ordered Sr₁.₇₅Ca₀.₂₅La₆Pd in Pbam, no. 55 | ML-r2SCAN | plasma frequency: 1.4 eV
Al₃Zn₃Co₁₀Ag₃Pd₁₁ in Pm, no. 6 | ML-r2SCAN | plasma frequency: 4.4 eV